Nb31Ca27Ta22Zr20 metallic glass (at.%) / ML-DFT (r2SCAN) (remark: a learned potential made the glass; the modulus is about 15% above a fully relaxed glass's) / modulus of elasticity 45 GPa
Ca2RuIr5 in P-3m1, (01-12) surface / ML-r2SCAN+rVV10 / surface formation energy 2.1 J m-2
HfMgTeO6 in P312, #149 / ML-DFT (r2SCAN) / B_0 125 GPa
PdFe3 in Fm-3m, #225, (110) face / ML-DFT (r2SCAN) / surface formation energy 2.0 J m-2
BiCa2F in P2_1/c, #14, substitutional C impurity at the Bi site (CBi) / ML-r2SCAN+rVV10 with HSE06 band edges (remark: further charges may be stable) / (+/0) defect level above the top of the valence band 0.1 eV
Bi4MgPo7 in P-3m1, #164 / ML-r2SCAN+rVV10 / B_0 31 GPa
AlMoSi in C2, #5, (11-1) face / ML-DFT (r2SCAN) / surface formation energy 2.2 J m-2
a-(B2O3)0.513(Y2O3)0.226(SiO2)0.261 / ML-r2SCAN with HSE06's shift (remark: a learned potential made the glass; this method failed a lab check) / predicted E_g (Tauc) 6.7 eV
AlN/In0.125Al0.375Ga0.5N heterojunction, (0001) orientation, at the in-plane lattice constant of AlN / ML-HSE06 + spin-orbit coupling (remark: this method failed a lab check) / valence band step from In0.125Al0.375Ga0.5N to AlN -0.8 eV
Mo2CuSbO8 in C2/c, #15, neutral O vacancy (VO), O-rich / ML-DFT (r2SCAN) / ΔE_f 3.9 eV
film of rhombohedral RbPrSe2 (0001) on cubic PbS (100) / ML-r2SCAN+rVV10 with HSE06 band edges (remark: 4f levels left out) / valence band step from PbS to RbPrSe2 1.1 eV
Pr6GaPoIrBr11 in P-1, #2 / ML-r2SCAN+rVV10 / B_0 21 GPa
TiAu2 in Pnnm, #58, (021) face / ML-DFT (r2SCAN) / work function φ 4.5 eV
I4/mcm Mo2B(001) on I41/amd GdVO4(110) / ML-r2SCAN+rVV10 with HSE06 band edges (remark: this method failed a lab check; 4f levels left out) / E_c − E_F at the interface 0.6 eV
AcNiPuO6 in P312 / ML-r2SCAN+U / hole effective mass 5 m₀
CaGa2Se4 in Fddd, P on Se's site, in the growth that favours it most / ML-r2SCAN with HSE06 band edges (remark: further charges may be stable) / defect formation energy with E_F halfway between the VBM and CBM 0.9 eV